Machine-learning estimates, not calculations

- oP10-CrB4(100) on top of hexagonal AuSn(10-10): ML-estimated r²SCAN+rVV10 work of separation W_sep 2.82 J/m2
- Cu(001) on LiGaO2(010) (β-NaFeO2 structure): ML-estimated r²SCAN+rVV10 (remark: this method failed a lab check: a work of adhesion's change between two substrates) work of separation W_sep 1.34 J/m2